These calculated values have been blurred a little, so none is exact

approximate HSE06 predicts that a complex of Ti substituting for Hf and a H atom at an interstitial site in polar orthorhombic HfO2 has a binding energy associated with Ti_Hf(+1) + H_i(+1) → Ti_Hf–H_i(+2) of 0.47 eV.

approximate HSE06 gives a nearest-neighbor pair of a vacancy on the Si site and Ge on the Si site in α-quartz SiO2 (remark: Ge_Si–v_Si(-4) has rearranged away from the named sites; Ge_Si–v_Si(-4) may not be converged; Ge_Si–v_Si can rearrange into a lower defect; v_Si(-4) may not be converged) a binding energy for E_F pinned at the conduction band's bottom of 0.45 eV.

approximate HSE06 predicts that substitutional Sn on the Ge site with a single H interstitial as its nearest neighbour in diamond-cubic Ge has a binding energy of the neutral pair of 0.42 eV.

approximate HSE06 predicts that W on the Hf site beside a Sr atom occupying a Hf site in HfZrO4 (Pc) (an ordered alloy) has a neutral complex dissociation energy of 5.17 eV.

approximate HSE06 gives one H atom in an interstitial position and the S_P substitutional defect on neighbouring sites in zinc-blende GaP a binding energy (attraction positive) for S_P(+1) + H_i(-1) → S_P–H_i(0) of 0.96 eV.

approximate HSE06 gives a H_i interstitial beside Li replacing a Ga atom in wurtzite GaN a fixed-charge binding energy (q = +1) of 1.21 eV.

approximate HSE06 gives Ag on Cd's site next to As on Te's site in zinc-blende CdTe a binding energy when E_F lies at the conduction band's bottom of -0.43 eV.

approximate HSE06 predicts that the P-on-Si substitution paired with Be substituting for Si at nearest-neighbour distance in 4H-SiC has a binding energy at E_F = mid-gap of 1.07 eV.

approximate HSE06 predicts that a N_O substitution next to Zn at an Al site in α-Al2O3 has a E_B (neutral) of 1.09 eV.

approximate HSE06 gives the 1NN complex of the P-on-Ge substitution with a single F atom replacing O in α-quartz GeO2 (P3121) (remark: F_O–P_Ge(0) has rearranged away from the named sites) a charge-neutral pair binding energy of 2.14 eV.

approximate HSE06 predicts that substitutional Fe on the Ga site immediately neighbouring Li occupying one Ga site in monoclinic Ga2O3 has an energy lowering upon pairing, Fe_Ga(0) + Li_Ga(-1) → Fe_Ga–Li_Ga(-1) of 0.49 eV.

approximate HSE06 predicts that a vacancy on the oxygen site beside a vacant magnesium site in rock-salt MgO has a fixed-charge binding energy (q = -1) of 1.36 eV.

approximate HSE06 predicts that zinc at an indium site next to zinc substituting for indium in zinc-blende InP has a binding energy evaluated at mid-gap of 0.15 eV.

approximate HSE06 predicts that W occupying one In site directly beside N at a site normally held by O in bixbyite In2O3 has a binding energy (Fermi level at the conduction band's bottom) of 1.94 eV.

approximate HSE06 predicts that Nb on Mo's site next to O on S's site in bulk 2H-MoS2 has a neutral binding energy of 0.38 eV.

approximate HSE06 predicts that Al in place of one La atom next to a Si atom occupying a La site in hexagonal La2O3 (P-3m1) has a binding energy when E_F lies at the conduction band's bottom of 0.2 eV.